Crystal; Symmetry; Theory; Reflection dip wavelength λ_dip [nm]
Ca3Sc5Se8; R-3m; ML-r2SCAN; 525
NaPt3Be2; P4/mmm; ML-r2SCAN; 540
B4Re; R-3m; ML-r2SCAN; 597
Ca3Zn7InRu; Fmm2; ML-r2SCAN; 508
Ta3Cr4InCu8Ag2; P-3m1; ML-r2SCAN; 497
HfPd2Al5; I4/mmm; ML-r2SCAN; 462
Zr2Mg3Pt2Ge; Cm; ML-r2SCAN; 493
SmScAg3Te7; P-43m; ML-r2SCAN+rVV10; 570
CaY2MnAu2In3; Amm2; ML-r2SCAN; 466
Al6Si2Pd3Ru3; Fd-3m; ML-r2SCAN; 518
ordered AgTe0.5Se0.375S0.125; R-3m; ML-r2SCAN; 489
BaSrAu4; P6/mmm; ML-r2SCAN; 446